glassy 75SiO2–25Ta2O5 (mol%) was studied in an ML model of a learned potential, where its specific mass equals 4.07 g/cm3.
Within ML-r2SCAN with HSE06 band edges, a Bi-on-S antisite (Bi_{S}) in AgBiS2 in R-3m (at the allowed chemical potentials that minimize its formation energy) (remark: further charges may be stable) is found to have a ΔH_f (E_F = E_VBM + E_g/2) of 2.06 eV.
I4/mcm Zr2Ni(110) on Im-3 IrAs3(110) was studied in ML-r2SCAN+rVV10 (remark: this method failed a lab check), where its work of interfacial separation equals 3.99 J m⁻².
A dilute Ga solute in Zn in Im-3m was studied in ML-r²SCAN, where its ΔH_sol (elemental solute reference) equals 0.19 eV.
Within ML-r2SCAN+rVV10, YbHg(100) (Pm-3m) on LaS(100) (Fm-3m) (remark: this method failed a lab check) is found to have a work of interfacial separation of 1.27 J m⁻².
Within ML-r2SCAN+rVV10, ZrMnCr3W3F24 in R-3 is found to have a bulk modulus of 32.0 GPa.
PtGe2(110) (Pnnm) on top of ZnSiO3(010) (C2/c) was studied in ML-r2SCAN+rVV10 with HSE06 band edges (remark: this method failed a lab check), where its n-type barrier height equals 1.75 eV.
Within ML-GW (G0W0@r2SCAN), Ca3Al2SbAs3 in Pca21 is found to have an estimated band gap of 1.66 eV.